Surrogate-model predictions

Compound; Symmetry; System; Method; Result
bulk 2H-WSe2; -; Fe(i) in charge state +1; ML-predicted r2SCAN; rate-limiting migration barrier 0.84 eV
SiC; -; Co_int with charge 0, 4H; estimated r2SCAN; activation energy for migration 1.45 eV
germanium; -; Na_Ge–V_Ge pair, q = +1; ML-HSE06; migration enthalpy 1.58 eV
Y3Al5O12; Ia-3d; W_i(0), garnet; ML-estimated r2SCAN; kinetic barrier to long-range diffusion 1.26 eV
ZnO; P63mc; In migration by the interstitial mechanism, wurtzite, charge +3; ML-HSE06; activation energy for migration 1.17 eV
GaN; -; substitutional Cl on the N sublattice diffusing with a N vacancy, q = +3, wurtzite; ML-estimated r2SCAN; migration barrier 3.95 eV
SnO2; -; interstitially diffusing Br in the -1 charge state, rutile; ML-predicted r2SCAN; energy barrier for diffusion (excluding formation) 0.32 eV
θ-Al2O3; -; substitutional Ni on the Al sublattice diffusing with a Al vacancy, q = -4; estimated r2SCAN; energy barrier for diffusion (excluding formation) 2.28 eV